Estimated by a model fitted to DFT

| Crystal | Functional | Remark | Work of separation per unit area [J/m^2] |
|---|---|---|---|
| tetragonal TiAl(101)/trigonal CaCd<sub>2</sub>As<sub>2</sub>(0001) | ML-r2SCAN+rVV10 | this method failed a lab check: work of separation | 1.56 |